These calculated values have been blurred a little, so none is exact

Formula & Symmetry & System & Theory & Remark & Reaction energy gain for Ti_Hf(0) + N_i(+3) → Ti_Hf–N_i(+3) [eV] \\
\hline
monoclinic HfO2 & P21/c & complex of one N atom in an interstitial position and Ti occupying one Hf site at nearest-neighbour separation & approximate HSE06 & Ti_Hf–N_i can rearrange into a lower defect; N_i can rearrange into a lower defect & 1.19 \\